Surrogate-model predictions

{"compound": "Mo3Si(111) [Pm-3n]/Sb2TeSe2(0001) [R3m]", "method": "ML-r2SCAN+rVV10", "remark": "this method failed a lab check: work of separation", "work of separation [J/m2]": 2.57}
{"compound": "B13C2(0001) [R-3m]/Pt(100) [Fm-3m]", "method": "ML-r2SCAN+rVV10", "work of separation [J/m2]": 5.01}
{"compound": "Pd7Se4(110) [P21212]/Cu2MgSiSe4(110) [Pmn21]", "method": "ML-r2SCAN+rVV10", "remark": "this method failed a lab check: work of separation", "work of separation [J/m2]": 0.97}
{"compound": "R-3m B13C2(0001) on Pnma GdScO3(110)", "method": "ML-r2SCAN+rVV10", "remark": "this method failed a lab check: work of separation", "work of separation [J/m2]": 2.92}
{"compound": "V2C(110) [Pbcn]/ZrH2(101) [I4/mmm]", "method": "ML-r2SCAN+rVV10", "work of separation [J/m2]": 2.91}
{"compound": "P63/mmc Be(0001) on P4/nmm LaSF(001)", "method": "ML-r2SCAN+rVV10", "remark": "this method failed a lab check: work of separation", "work of separation [J/m2]": 0.7}
{"compound": "Nb(111) [Im-3m]/HfTe2(0001) [P-3m1]", "method": "ML-r2SCAN+rVV10", "work of separation [J/m2]": 1.71}
{"compound": "CdS(110) [F-43m]/BaMoO4(001) [I41/a]", "method": "ML-r2SCAN+rVV10", "work of separation [J/m2]": 0.55}